ML estimates for known or invented materials.

ML-r2SCAN+rVV10 predicts that Cs₂LiAlF₆ [Fm3̄m] has a predicted band gap of 7.7 eV.

ML-r2SCAN gives AgIn₂ [I4/mcm] (remark: without LO-TO splitting) a top optical phonon of 152 cm⁻¹.

ML-HSE06 on a learned potential's paths gives migration of the S interstitial in strontium disulfide (SrS₂) [Pa3̄] (path: the easiest) a migration barrier of 0.7 eV.

ML-r2SCAN+rVV10 gives Y₃Se₄ [R3̄m] (remark: without LO-TO splitting) a top optical phonon of 219 cm⁻¹.

ML-r2SCAN+rVV10 predicts that Fddd TiSi2(001) on Cmcm ZrTe5(010) (remark: this method failed a lab check) has a work of separation of 0.8 J/m².

ML-r2SCAN predicts that paired Mo-on-Ba and Ba-on-Mo antisites in Ba₃MoN₄ [Pmn2₁] (charge: 0) has an energy to exchange two nearby atoms of 6.3 eV.

ML-r2SCAN gives PdSbPt [Fddd] (remark: without LO-TO splitting) a top optical phonon of 188 cm⁻¹.

an ML model of the study of a defect (r2SCAN, against HSE06's band edges) predicts that interstitial H in GeSi7O16 [P3121] (remark: further charges may be stable) has a defect's formation energy in mid-gap, under the growth that favours it of 1.4 eV.